Within an ML model of a dielectric-dependent hybrid with spin–orbit coupling, the PbSnO3/NaNbO3 heterojunction grown on Ba0.5Pb0.5TiO3(001) (remark: this method failed a lab check) is found to have a conduction band offset ΔEc (positive if lower in PbSnO3) of -0.42 eV.